Predictions of a model fitted to DFT for known or invented materials

When a La0.5Y0.5Al0.25In0.75O3/KTaO3 heterostructure grown on KNbO3(001) is calculated with an ML model of a dielectric-dependent hybrid + SOC (remark: this method failed a lab check), the hole barrier from the first layer into the second is 0.15 eV.
We ran an ML model of a dielectric-dependent hybrid + SOC on β-Al1.25In0.5Ga0.25O3/β-Ga2O3 on β-Al0.25Ga1.75O3(010) (remark: this method failed a lab check) and found that its hole barrier from the first layer into the second is -0.12 eV.
We ran an ML model of a dielectric-dependent hybrid + SOC on a β-(AlxGa1−x)2O3 (x = 0.75)/β-Al0.5In0.25Ga1.25O3 heterostructure grown on β-In0.25Ga1.75O3(010) (remark: this method failed a lab check) and found that its hole barrier from the first layer into the second is -0.21 eV.
We ran an ML model of a dielectric-dependent hybrid + SOC on a CaxPb1−xTiO3 (x = 0.5)/La0.5Y0.5Al0.75Ga0.25O3 heterostructure grown on LaSc0.5In0.5O3(001) (remark: this method failed a lab check) and found that its hole barrier from the first layer into the second is 1.23 eV.